Rough figures, taken from calculations and perturbed at random

* beta-Ga2O3, Cl on O's site next to Zn on Ga's site: approximate HSE06 transition level below conduction band (+2/+1) 3.48 eV
* 4H-SiC (P63mc), F_C substitutional defect adjacent to Sc at a site normally held by Si: approximate HSE06 E_C − ε(+1/0) 1.58 eV